Surrogate-model predictions

compound & space group & system & method & result \\
\hline
Ge & - & Li at an interstitial site next to substitutional S & ML-estimated DFT-HSE06 & E$_b$ ((S$_{\mathrm{Ge}}$–Li$_{\mathrm{i}}$) (q = +1) from S$_{\mathrm{Ge}}$ (q = 0) + Li$_{\mathrm{i}}$ (q = +1), energy released on pairing) 0.61 eV \\
ZrSiO4 & I41/amd & vacancy of Zr next to a vacancy of Zr & surrogate DFT-HSE06 & E$_b$ ((V$_{\mathrm{Zr}}$–V$_{\mathrm{Zr}}$) (q = -8) from V$_{\mathrm{Zr}}$ (q = -4) + V$_{\mathrm{Zr}}$ (q = -4), energy released on pairing) -2.66 eV \\
cubic diamond (C) & - & B-vacancy complex & ML-predicted DFT-HSE06 & E$_b$ ((B$_{\mathrm{C}}$–V$_{\mathrm{C}}$) (q = -2) from B$_{\mathrm{C}}$ (q = -1) + V$_{\mathrm{C}}$ (q = -1), energy released on pairing) 1.28 eV \\
InGaZnO$_4$ & P2/m & Zn-site Sc next to Ga-site Be, ordered alloy structure & estimated DFT-HSE06 & E$_b$ ((Be$_{\mathrm{Ga}}$–Sc$_{\mathrm{Zn}}$) (q = +1) from Be$_{\mathrm{Ga}}$ (q = 0) + Sc$_{\mathrm{Zn}}$ (q = +1), energy released on pairing) 0.12 eV \\